compound & symmetry & case & method & remark & result \\
\hline
cubic LiCl (100) on a tetragonal ZnF$_{2}$ (110) substrate & - & - & ML-r²SCAN+rVV10 with HSE06 band edges & - & valence-band offset (LiCl minus ZnF$_{2}$) 1.88 eV \\
Ho4TeS5 & I-4 & - & ML-r²SCAN+rVV10 & - & shear modulus μ 32.5 GPa \\
V2Ga5 on Si(110), with segregated Hf & - & - & ML-r²SCAN with HSE06 band edges & this method failed a lab check & n-SBH 0.45 eV \\
Cd$_{3}$BeTe$_{4}$ & #121 & Li substitutional on Cd & ML-r²SCAN+rVV10 with HSE06 band edges & further charges may be stable & (0/−) level relative to the valence band maximum 0.06 eV \\
BaCaGa4 & P6/mmm & - & ML-revTPSS & - & estimated bandgap energy 0.00 eV \\
Ti & P63/mmc & dilute Bi solute & ML-r²SCAN & - & dissolution energy from the elemental solute -0.36 eV \\
Ta$_{2}$V$_{3}$N$_{8}$ & #12 & (100) face & ML-r²SCAN & - & specific surface energy 1.07 J m⁻² \\
amorphous Tb0.8Zn0.2O1.4 on 4H-SiC & - & - & ML-r²SCAN with hybrid band edges & a learned potential made the glass; this method failed a lab check; 4f levels left out & electron tunneling barrier -0.47 eV \\
MgCu2 on β-Ga2O3(001) & - & - & ML-r²SCAN with HSE06 band edges & this method failed a lab check & n-SBH 0.16 eV \\
SrTb$_{2}$O$_{4}$ & #47 & - & ML-r²SCAN & - & bulk modulus B 124 GPa \\
bilayer ThNI & - & - & ML-r²SCAN+rVV10 & this method failed a lab check & work of adhesion 0.277 J m⁻² \\
LaPt$_{2}$Ge$_{2}$ & #11 & neutral La monovacancy, lanthanum-rich environment & ML-r²SCAN & - & formation energy 4.79 eV \\
CuSc$_{3}$O$_{5}$ & #2 & Cl substitutional on O & ML-r²SCAN with HSE06 band edges & further charges may be stable & (0/−) level relative to the valence band maximum 2.73 eV \\
Ba$_{9}$Ca$_{3}$Pa$_{4}$Sb$_{2}$O$_{27}$ & #164 & - & ML-HSE06 & - & estimated bandgap energy 5.10 eV \\
Bi$_{4}$Ti$_{3}$O$_{12}$ (BIT) & #12 & - & ML-r²SCAN & - & shear modulus μ 51 GPa \\
Mg4V3O7 & C2/m & - & ML-r²SCAN+U & - & electron effective mass m* 0.41 m₀ \\